Estimated by a model fitted to DFT

P3̄m1 CaI₂(0001) with an Im3̄m Mo(110) overlayer | ML-predicted r2SCAN+rVV10 (remark: this method failed a lab check: work of separation) | interfacial work of separation: 0.33 J m⁻²
F4̄3m ZnS(110) with a Pnma La₂TiO₅(001) overlayer | ML-predicted r2SCAN+rVV10 | interfacial work of separation: 1.28 J m⁻²
F4̄3m GaP(110) with an I4̄2d CuAlS₂(110) overlayer | ML-predicted r2SCAN+rVV10 | interfacial work of separation: 1.6 J m⁻²
Cmcm BaPd(010) with a Pm3̄m ScAl₃(100) overlayer | ML-predicted r2SCAN+rVV10 | interfacial work of separation: 1.16 J m⁻²
Pmmn TaNi₃(100) with a Fm3̄m Al(111) overlayer | ML-predicted r2SCAN+rVV10 | interfacial work of separation: 3.88 J m⁻²
delafossite-type PdCoO₂(011̄1) covered by CuPd(110) | ML-predicted r2SCAN+rVV10 (remark: this method has passed no lab check, and failed one on pairs that react) | interfacial work of separation: 2.41 J m⁻²
P3̄m1 CaMg₂N₂(0001) with a Fm3̄m TiC(100) overlayer | ML-predicted r2SCAN+rVV10 (remark: this method failed a lab check: work of separation) | interfacial work of separation: 1.4 J m⁻²
P3̄m1 SrMg₂As₂(0001) with a Fm3̄m Co(100) overlayer | ML-predicted r2SCAN+rVV10 (remark: this method failed a lab check: work of separation) | interfacial work of separation: 1.44 J m⁻²
Fd3̄m TiW(110) [bcc (110)] with a Fm3̄m Ag(100) overlayer | ML-predicted r2SCAN+rVV10 | interfacial work of separation: 2.99 J m⁻²
P63/mmc BaNiO3(10-10) on R-3 CaPdF6(11-20) | ML-predicted r2SCAN+rVV10 | interfacial work of separation: 0.9 J m⁻²
R-3m Ca2PI(10-14) on P63/mmc BN(0001) | ML-predicted r2SCAN+rVV10 | interfacial work of separation: 0.24 J m⁻²
R3̄ ZnGeO₃(0001) with a Fm3̄m Li₂O(111) overlayer | ML-predicted r2SCAN+rVV10 | interfacial work of separation: 1.13 J m⁻²
Fm3̄m Tl₂PtCl₆(111) with a Fm3̄m Ir(111) overlayer | ML-predicted r2SCAN+rVV10 (remark: this method failed a lab check: work of separation) | interfacial work of separation: 1.02 J m⁻²
I222 Ag₂BaSnS₄(001) with an Immm K₂PtS₂(001) overlayer | ML-predicted r2SCAN+rVV10 | interfacial work of separation: 0.54 J m⁻²
C2/m In₂Ge₂O₇(010) with a P3̄m1 HfSe₂(0001) overlayer | ML-predicted r2SCAN+rVV10 | interfacial work of separation: 0.39 J m⁻²
I4/m Ti₅Te₄(100) with a Fm3̄m Co(110) overlayer | ML-predicted r2SCAN+rVV10 | interfacial work of separation: 2.27 J m⁻²
I4₁/a SrMoO₄(001) with a Pm3̄n Nb₃Au(100) overlayer | ML-predicted r2SCAN+rVV10 (remark: this method failed a lab check: work of separation) | interfacial work of separation: 2.08 J m⁻²
Fd3̄m MgAl₂O₄(100) with a Pa3̄ CuS₂(100) overlayer | ML-predicted r2SCAN+rVV10 (remark: this method failed a lab check: work of separation) | interfacial work of separation: 0.96 J m⁻²
R3̄m TlBiS₂(101̄4) with a F4̄3m ZnTe(100) overlayer | ML-predicted r2SCAN+rVV10 | interfacial work of separation: 0.64 J m⁻²
Mo-ended A15-type Mo₃Si(110) covered by Rh(111) | ML-predicted r2SCAN+rVV10 (remark: this method has passed no lab check, and failed one on pairs that react) | interfacial work of separation: 5.16 J m⁻²
Pb-ended tetragonal perovskite-type PbTiO₃(100) covered by Hf(0001) | ML-predicted r2SCAN+rVV10 (remark: this method failed a lab check: a work of adhesion's change between two substrates) | interfacial work of separation: 1.82 J m⁻²
F4̄3m GaN(110) with a R3̄c LaCuO₃(011̄2) overlayer | ML-predicted r2SCAN+rVV10 (remark: this method failed a lab check: work of separation) | interfacial work of separation: 2.06 J m⁻²
Pmn2₁ Cu₂HgSiS₄(010) with a Cmcm YSi(010) overlayer | ML-predicted r2SCAN+rVV10 (remark: this method failed a lab check: work of separation) | interfacial work of separation: 1.48 J m⁻²
Cmcm NbB(001) on Fm-3m CaO(100) | ML-predicted r2SCAN+rVV10 (remark: this method failed a lab check: work of separation) | interfacial work of separation: 1.18 J m⁻²
F-43m SiC(110) on Fm-3m BaF2(111) | ML-predicted r2SCAN+rVV10 | interfacial work of separation: 1.16 J m⁻²
Pm3̄n V₃Ge(111) with a Fm3̄m Ag(111) overlayer | ML-predicted r2SCAN+rVV10 | interfacial work of separation: 2.51 J m⁻²
Cmcm YGe(001) with a Fm3̄m Al(100) overlayer | ML-predicted r2SCAN+rVV10 | interfacial work of separation: 1.64 J m⁻²
R3̄m NaHF₂(011̄2) with a R3̄m PdCoO₂(011̄2) overlayer | ML-predicted r2SCAN+rVV10 (remark: this method failed a lab check: work of separation) | interfacial work of separation: 0.59 J m⁻²
P6₃mc ZnS(101̄0) [4H polytype] with an Im3̄m K(100) overlayer | ML-predicted r2SCAN+rVV10 (remark: this method failed a lab check: work of separation) | interfacial work of separation: 0.63 J m⁻²
I4₁/amd Mo₂N(001) with a P6₃/mmc AuSn(101̄0) overlayer | ML-predicted r2SCAN+rVV10 | interfacial work of separation: 2.29 J m⁻²
P4/nmm Ta₂Se(001) with a Pnma Pt₂Ge₃(201) overlayer | ML-predicted r2SCAN+rVV10 | interfacial work of separation: 0.67 J m⁻²
Pm3̄n Nb₃Pt(110) with a Fd3̄m ZrW₂(100) overlayer | ML-predicted r2SCAN+rVV10 | interfacial work of separation: 4.93 J m⁻²